Estimates from a network trained on simulations (not simulated directly)

ML-r²SCAN+rVV10 run on RbTmZrSe₄ (P1̄) (remark: 4f levels left out) finished: predicted energy band gap = 1.5 eV
ML-r²SCAN with HSE06 band edges run on BePd on GaN(000-1) (remark: this method failed a lab check) finished: n-type Schottky barrier height = 1.2 eV